Values estimated by a neural network for materials that may not exist (not calculations):

ML-RPBE predicts that PtMn (110) (Pm-3m) has a H adsorption energy (RPBE) of -0.33 eV.
an ML model of the study of adsorption in HSE06+D4 (starting from r²SCAN's structures) predicts that VSc2CoN4 (01-12) (R3m) has an E_ads(N) from HSE06+D4 of 0.67 eV.
ML-RPBE gives Y5Ge3 (0001) (P6_3/mcm) an O adsorption energy (RPBE) of -3.32 eV.
ML-RPBE predicts that Y3NaSi8 (04-45) (R-3m) has a RPBE-calculated adsorption energy E_ads for OH of -1.33 eV.